* cubic Na₄Zn₃BaF₁₂ [Im3̄, No. 204]: ML-r²SCAN predicted least direct gap 5.41 eV
* InCrSe3 [Cmc21]: ML-r2SCAN+rVV10 predicted least direct gap 1.04 eV
* tetragonal Sr₂CuTeO₆ [I4/mmm, No. 139]: ML-HSE06 predicted least direct gap 3.39 eV
* monoclinic CeTm₃S₆ [P2₁/m, No. 11]: ML-rev-vdW-DF2 (remark: 4f levels left out) predicted least direct gap 0.09 eV
* BaFeGaO4 [Cmc21]: ML-HSE06 predicted least direct gap 4.61 eV
* cubic Ba₂Y₄Cd₂Te₈Se₃ [Fd3̄m, No. 227]: ML-r²SCAN predicted least direct gap 0.54 eV
* orthorhombic Li₂In₂AlGe₂As [Cmc2₁, No. 36]: ML-HSE06 predicted least direct gap 0.91 eV
* triclinic LiZn₃AlO₅ [P1, No. 1]: ML-r²SCAN predicted least direct gap 2.53 eV
* hexagonal SrP [P6̄2m, No. 189]: ML-GW (G₀W₀@r2SCAN) predicted least direct gap 2.13 eV
* Na2BaSiTe4 [I-42m]: ML-HSE06 predicted least direct gap 1.46 eV
* monoclinic In₂AlI₅ [C2/c, No. 15]: ML-r2SCAN+rVV10 predicted least direct gap 2.52 eV
* tetragonal MgZrTeO₆ [P4₂nm, No. 102]: ML-HSE06 predicted least direct gap 4.31 eV
* orthorhombic NaK₂GdO₅ [Immm, No. 71]: ML-r2SCAN+U predicted least direct gap 2.89 eV
* triclinic PtS₄F [P1̄, No. 2]: ML-r2SCAN+rVV10 predicted least direct gap 1.88 eV
* monoclinic Ag₂GeF₈ [C2/m, No. 12]: ML-r2SCAN+rVV10 predicted least direct gap 0.96 eV
* monoclinic WS₂O₈ [C2/m, No. 12]: ML-HSE06 predicted least direct gap 2.08 eV
* cubic Mg₂Cu₃Ni₃Te₈ [P4̄3m, No. 215]: ML-r²SCAN predicted least direct gap 0.39 eV
* monoclinic V₂(SO₄)₃ [C2/c, No. 15]: ML-HSE06 predicted least direct gap 3.09 eV
* trigonal K₃Tl(SeO₄)₂ [P3̄m1, No. 164]: ML-HSE06 predicted least direct gap 5.12 eV
* trigonal CuBiTeO [P3m1, No. 156]: ML-HSE06 predicted least direct gap 1.08 eV
* Ba2ThTiO6 [P4/mmm]: ML-r²SCAN predicted least direct gap 2.89 eV
* SrLa3SbSe4 [R3]: ML-r²SCAN predicted least direct gap 1.29 eV
* triclinic Na₂Li₂Pr₄Re₂Si₂O₁₇ [P1̄, No. 2]: ML-HSE06 (remark: 4f levels left out) predicted least direct gap 1.74 eV
* C10H17N3O5 [P-1]: ML-HSE06 predicted least direct gap 4.71 eV